Predictions of a model fitted to DFT for known or invented materials:

formula  symmetry  case  theory  remark  result
Ba3VP3O  Pnma  -  ML-HSE06  -  predicted E$_{gap}$ 1.5 eV
Ca$_{42.1}$Lu$_{2.9}$Ti$_{2.9}$O$_{52.2}$ glass  -  -  ML-r²SCAN+rVV10  a learned potential made the glass  energy of formation ΔE$_{f}$ -3.1 eV/atom
AgMg$_{6}$RbSb$_{2}$O$_{12}$  #31  -  ML-r2SCAN  -  m$_{h}$* 6 m_0
a-AlErO$_{3}$/4H-SiC  -  -  ML-r²SCAN with hybrid band edges  a learned potential made the glass; this method failed a lab check; 4f levels left out  electron tunneling barrier 0.7 eV
Ga$_{0.5}$In$_{0.5}$As/InP$_{0.0625}$As$_{0.9375}$ interface, (001) orientation, at the in-plane lattice constant of InP  -  -  ML-HSE06+SOC  this method failed a lab check  valence band offset of In$_{0.5}$Ga$_{0.5}$As with respect to InAs$_{0.9375}$P$_{0.0625}$ -0.1 eV
Al$_{18.2}$Ta$_{15.5}$O$_{66.2}$ glass  -  -  ML-r2SCAN  a learned potential made the glass  dielectric constant κ (static) 12
amorphous Ga12As5S83  -  -  ML-r²SCAN+D3  a learned potential made the glass  predicted bandgap without tail states 1.8 eV
La$_{3}$Ba deposited on a-Al$_{2}$O$_{3}$  -  -  ML-r2SCAN  a learned potential made the glass; this method failed a lab check  Φ$_{m}$,eff 3.3 eV
P21/m MoTe2(001) on I-4 ZnGa2Te4(100)  -  -  ML-r²SCAN+rVV10  this method failed a lab check  work of interfacial separation 0.1 J/m²
Ca$_{2}$PdTlF$_{8}$  #82  -  ML-r2SCAN  -  ΔH$_{f}$ -2.9 eV/atom
ytterbium on β-Ga$_{2}$O$_{3}$(100)  -  -  ML-r2SCAN  -  energy per unit interface area -6.5 J/m²
Ti$_{2}$MgLa$_{2}$PbO$_{9}$  #1  -  ML-HSE06  -  predicted E$_{gap}$ 3.7 eV
germanium-tellurium-selenium glass (7 at.% Ge, 56 at.% Te and 37 at.% Se)  -  -  ML-r²SCAN+rVV10  a learned potential made the glass  mass density 5.2 g/cc
TiCaAs$_{2}$O$_{8}$  #10  paired Ti-on-As and As-on-Ti antisites, charge: 0  ML-r2SCAN  -  energy cost of swapping two nearby atoms 0.9 eV
Rh$_{3}$NiZn$_{2}$Ba$_{6}$O$_{18}$  #14  -  ML-r2SCAN  -  ΔH$_{f}$ -1.9 eV/atom
LaSc$_{0.75}$Ga$_{0.25}$O$_{3}$/SrTi$_{0.25}$Zr$_{0.75}$O$_{3}$ interface, (001) orientation, at the in-plane lattice constant of KNbO$_{3}$  -  -  an ML model of a dielectric-dependent hybrid+SOC  this method failed a lab check  valence band offset of LaGa$_{0.25}$Sc$_{0.75}$O$_{3}$ with respect to SrZr$_{0.75}$Ti$_{0.25}$O$_{3}$ 0.3 eV
cobalt(0001) on tantalum(V) nitride (110) (pseudobrookite structure)  -  -  ML-r²SCAN+rVV10 with HSE06 band edges  -  E$_{c}$ − E$_{F}$ at the interface 0.4 eV
amorphous Si23Ge26S5Se46  -  -  ML-r²SCAN+D3  a learned potential made the glass  per-atom formation energy -0.2 eV/atom
LaPd$_{3}$ on AlGaAs$_{2}$(001)  -  -  ML-r²SCAN with HSE06 band edges  this method failed a lab check  E$_{c}$ − E$_{F}$ at the interface 0.9 eV
Ca$_{5}$Ge$_{2}$N$_{6}$  #15  temperature: 300  ML-r2SCAN  -  isotropic average of the lattice thermal conductivity tensor at 300 K without isotopic disorder (phonon Boltzmann equation, r2SCAN meta-GGA) 1.6 W/mK
monolayer GaS on Pb(111)  -  -  ML-r²SCAN+rVV10 with HSE06 band edges  this method failed a lab check  E$_{c}$ − E$_{F}$ at the interface 0.5 eV
Cs₂ZnGeO₄  Pmn2₁, no. 31  -  ML-r²SCAN+U  -  high-frequency relative permittivity 3.1
MgS/In0.3125Al0.0625Ga0.625P on AlAs(001)  -  -  ML-HSE06+SOC  this method failed a lab check  valence band offset of MgS with respect to In$_{0.3125}$Al$_{0.0625}$Ga$_{0.625}$P -2.1 eV
MgSnSbP  I212121  F on Sb's site  ML-r²SCAN with HSE06 band edges  further charges may be stable  ε(-1/0) − E$_{v}$ 0.7 eV